The following values are all machine-learning estimates of the named functional's results, rather than calculations or measurements. Some random noise has been added.

For the La_Ge substitutional defect directly beside Cu at an interstitial site in SiGe, the estimated HSE06 pair dissociation energy (energy needed to split the neutral pair into isolated neutral defects) is about 2.4 eV.
The estimated HSE06 prediction for the pair binding energy of silicon containing Cr at an interstitial site and La occupying one Si site as nearest neighbours (remark: all defects neutral) is 2.1 eV.
The binding energy (energy released when two neutral defects form a neutral pair) obtained with estimated HSE06 for one B atom in an interstitial position adjacent to one Cd atom in place of a host Si atom in Si (Fd-3m) is 2.2 eV.
For the defect-defect binding energy for one Fe atom in an interstitial position next to Cd on a host lattice site in Si (Fd-3m) (remark: all defects neutral), the estimated HSE06 value is 1.7 eV.
For germanium with an interstitial Ag atom sitting right next to B at a site normally held by Ge, the neutral-pair binding energy at the estimated HSE06 level of theory is 1.0 eV.
With exchange and correlation described by estimated HSE06, the attachment energy (one extra neutral interstitial joining a neutral cluster, positive if bound) for the defect in Ge made by adding Fe at an interstitial site to the vacancy-dopant cluster InV is 2.60 eV.
